A machine-learned model estimated all of the following values to approximate the stated functional; they are not calculations or measurements. Some random noise has been added.

At the surrogate r²SCAN level, the interface segregation energy (referenced to the dopant inside the semiconductor, negative if the best interface site attracts it) for the Pt interstitial at the interface of MgGa₂ on Si(111) (remark: an idealized interface) is -2.22 eV.
The trap binding energy (last interstitial only, all species neutral, positive if trapped) for B at an interstitial site held at a complex of one vacancy and one P on adjoining lattice sites in diamond-cubic Ge, according to surrogate HSE06, is 5.11 eV.
The predicted binding energy of the complex for neutral defects (positive means attraction) for Bi on Se's site next to interstitial W in 2H-WSe2 (P63/mmc), using surrogate HSE06, is about 1.1 eV.
In this work, the binding energy (positive if they attract) (between neutral defects) for Mo on Sn's site next to interstitial Ru in alpha-SnO (P4/nmm) at the surrogate HSE06 level is 3.0 eV.
What does surrogate HSE06 give for the interstitial binding energy (relative to the existing neutral cluster and a distant neutral interstitial, positive if bound) of the Na interstitial attached to a cluster of four Te substituted next to a vacancy in silicon? 0.8 eV.
Within the surrogate HSE06 approximation, the binding energy E$_b$ for neutral pair from neutral constituents (isolated defects minus complex) for a pair made of carbon on the silicon site and the aluminum interstitial in zinc-blende SiGe (an ordered alloy) takes the value 1.19 eV.
Q: What is the surrogate r²SCAN minimum segregation energy (interface minus semiconductor interior, at the most favourable site) for ZrGe₂ on Ge(001) with Mg at a site normally held by Ge at the interface (remark: an idealized interface)? A: -1.69 eV.
